Machine-learning estimates, not calculations

Crystal, Symmetry, System, Functional, Result
zinc-blende InP, F-43m, vacant P site paired with the Ga_P substitutional defect at nearest-neighbour distance, ML-HSE06, binding energy in the neutral charge state 1.21 eV
"Hf0.5Zr0.5O2 in hafnia's polar orthorhombic form, with Hf and Zr in alternate (001) planes", -, nearest-neighbour configuration of Re at a site normally held by Hf and the Hf vacancy, ML-HSE06, binding energy (positive if they attract) (Re_Hf(-3) + v_Hf(-4) → Re_Hf–v_Hf(-7)) -1.26 eV
beta-Ga2O3, -, Re occupying one Ga site next to one Cl atom in place of a host O atom, surrogate HSE06, binding energy with pair and constituents neutral 0.04 eV
zinc-blende GaAs, -, nearest-neighbour pair of a single Mn interstitial and the As vacancy, ML-HSE06, neutral complex dissociation energy 2.04 eV
c-Si, -, complex formed by a boron substitutional and a vanadium substitutional, ML-predicted HSE06, "E_b (neutral pair from neutral constituents, positive if bound) 1.11 eV"
wurtzite AlN, -, C substituting for Al as a nearest neighbour of substitutional Zn on the Al site, ML-predicted HSE06, binding energy (positive if they attract) (between neutral defects) 4.05 eV
θ-Al2O3, C2/m, Ti replacing an Al atom beside substitutional F on the O sublattice, surrogate HSE06, fixed-charge binding energy for F_O(-1) + Ti_Al(-1) → F_O–Ti_Al(-2) 0.59 eV
rock-salt MgO, -, nearest-neighbor pair of a Cu atom at an interstitial site and B substituting for Mg, ML-predicted HSE06, stabilization energy of the pair in B_Mg(+1) + Cu_i(+2) → B_Mg–Cu_i(+3) 0.46 eV